Estimated by a model fitted to DFT

[ML-predicted r²SCAN+rVV10] Cmcm FeAl6(001) on R-3m Bi2Te2S(0001) (remark: this method failed a lab check: work of separation): work of separation = 0.7 J/m²